According to ML-DD-RSH-CAM, a vacant Sb site (Va_Sb) in Ba2MgC6O6Sb6 in R-3 (remark: further charges may be stable) has an acceptor level (-/0) above E_v of 1.40 eV.

According to ML-DFT-HSE06, Zr substituting for K (Zr_K) in K3PO3S in R3c (remark: further charges may be stable) has an acceptor level (-/0) above E_v of 4.65 eV.

According to ML-r2SCAN with HSE06 band edges, Mg substituting for Sc (Mg_Sc) in YScO2Se in P21/m (remark: further charges may be stable) has an acceptor level (-/0) above E_v of 0.28 eV.

According to ML-r2SCAN+rVV10 with HSE06 band edges, K on the Al site (K_Al) in KAl3As2S2 in I-4m2 (remark: further charges may be stable) has an acceptor level (-/0) above E_v of 0.89 eV.

At the ML-DFT-HSE06 level, Cu on the Sn site (Cu_Sn) in CuScSnS3 in Cmc21 (remark: further charges may be stable) shows an acceptor level (-/0) above E_v of 0.05 eV.

At the ML-r2SCAN+rVV10 with HSE06 band edges level, Si substituting for vanadium (Si_V) in Sr(VF6)2 in P1 (remark: further charges may be stable) shows an acceptor level (-/0) above E_v of 3.37 eV.

According to ML-r2SCAN+rVV10 with HSE06 band edges, Ge substituting for P (Ge_P) in ordered InAs0.25P0.75 in P-43m (remark: further charges may be stable) has an acceptor level (-/0) above E_v of 0.13 eV.

According to ML-r2SCAN with HSE06 band edges, C substituting for O (C_O) in YMo2SbO9 in C2/c (remark: further charges may be stable) has an acceptor level (-/0) above E_v of 2.72 eV.

According to ML-r2SCAN with HSE06 band edges, P on the Sb site (P_Sb) in ordered AlSb0.8P0.2 in P21 (remark: further charges may be stable) has an acceptor level (-/0) above E_v of 1.76 eV.

At the ML-r2SCAN with HSE06 band edges level, Ir substituting for Se (Ir_Se) in copper cadmium germanium selenide (Cu2CdGeSe4) in I-42m (remark: further charges may be stable) shows an acceptor level (-/0) above E_v of 0.49 eV.

At the ML-DFT-HSE06 level, P on S's site in BaS in P42/mmc (remark: further charges may be stable) shows an acceptor level (-/0) above E_v of 1.43 eV.

According to ML-DFT-HSE06, O substituting for P (O_P) in Ag3Sn2Se3P6 in I-43m (remark: further charges may be stable) has an acceptor level (-/0) above E_v of 0.28 eV.

According to ML-DD-RSH-CAM, a vacant Ti site (Va_Ti) in ordered TiPtSn0.5Si0.5 in Pm (remark: further charges may be stable) has an acceptor level (-/0) above E_v of 0.39 eV.

According to ML-r2SCAN with HSE06 band edges, a vacant N site (Va_N) in Zn3CrN4 in Pmn21 (remark: further charges may be stable) has an acceptor level (-/0) above E_v of 1.97 eV.

According to ML-DFT-HSE06, vanadium substituting for Sn in ordered MgSn0.5Ge0.5P2 in I-4 (remark: further charges may be stable) has an acceptor level (-/0) above E_v of 0.78 eV.

At the ML-DFT-HSE06 level, K substituting for Ba (K_Ba) in BaGa2GeTe5 in P21 (remark: further charges may be stable) shows an acceptor level (-/0) above E_v of 0.05 eV.

According to ML-DFT-HSE06, Al substituting for Si (Al_Si) in ZnGa2SiAs4 in I-42m (remark: further charges may be stable) has an acceptor level (-/0) above E_v of 0.02 eV.

According to ML-DFT-HSE06, N substituting for O (N_O) in ordered Sn0.25Ge0.75O2 in Immm (remark: further charges may be stable) has an acceptor level (-/0) above E_v of 2.19 eV.

At the ML-DFT-HSE06 level, As substituting for N (As_N) in C8H8Cu2N8 in P21/c (remark: further charges may be stable) shows an acceptor level (-/0) above E_v of 3.04 eV.

At the ML-DFT-HSE06 level, Zn on Ta's site in Ba5Ta4O15 in P-3m1 (remark: further charges may be stable) shows an acceptor level (-/0) above E_v of 0.82 eV.

At the ML-DFT-HSE06 level, Cl substituting for Se (Cl_Se) in InSbSe in Pm (remark: further charges may be stable) shows an acceptor level (-/0) above E_v of 1.16 eV.

At the ML-r2SCAN with HSE06 band edges level, Ag substituting for Zn (Ag_Zn) in Zn3Be10S13 in P63 (remark: further charges may be stable) shows an acceptor level (-/0) above E_v of 1.16 eV.

At the ML-DFT-HSE06 level, Mg substituting for Ga (Mg_Ga) in gallium(III) nitride (GaN) in P63mc (remark: further charges may be stable) shows an acceptor level (-/0) above E_v of 0.22 eV.

At the ML-r2SCAN with HSE06 band edges level, a vacant P site (Va_P) in BeSiAsP in I212121 (remark: further charges may be stable) shows an acceptor level (-/0) above E_v of 1.43 eV.

At the ML-r2SCAN+rVV10 with HSE06 band edges level, a vacant Sn site (Va_Sn) in CdGa2SnAs4 in Pc (remark: further charges may be stable) shows an acceptor level (-/0) above E_v of 0.74 eV.

At the ML-r2SCAN with HSE06 band edges level, Ce on Zn's site in Zn3WN4 in Pmn21 (remark: further charges may be stable) shows an acceptor level (-/0) above E_v of 3.59 eV.

At the ML-r2SCAN with HSE06 band edges level, Sb substituting for Ge (Sb_Ge) in ordered ZnGe0.5Si0.5P2 in I-4 (remark: further charges may be stable) shows an acceptor level (-/0) above E_v of 1.86 eV.

At the ML-r2SCAN with HSE06 band edges level, Sb substituting for Se (Sb_Se) in AgScSe2 in P-3m1 (remark: further charges may be stable) shows an acceptor level (-/0) above E_v of 0.28 eV.

At the ML-DD-RSH-CAM level, Co on In's site in AgInS2 in I-42d (remark: further charges may be stable) shows an acceptor level (-/0) above E_v of 0.46 eV.

According to ML-r2SCAN with HSE06 band edges, N substituting for O (N_O) in BaAl2(P2O7)2 in P-1 (remark: further charges may be stable) has an acceptor level (-/0) above E_v of 3.17 eV.

At the ML-DD-RSH-CAM level, a vacant Se site (Va_Se) in InGeSe3 in R-3 (remark: further charges may be stable) shows an acceptor level (-/0) above E_v of 1.65 eV.

According to ML-r2SCAN with HSE06 band edges, Al substituting for Ge (Al_Ge) in BeGeAs2 in I-42d (remark: further charges may be stable) has an acceptor level (-/0) above E_v of 0.04 eV.